Values estimated by a neural network for possibly hypothetical materials (not first-principles results).

tetragonal Cs$_{3}$Li$_{2}$ZnI$_{5}$Cl$_{2}$ (P4/nmm) was studied in ML-r²SCAN+rVV10, where its conduction-band effective mass equals 0.5 m_e.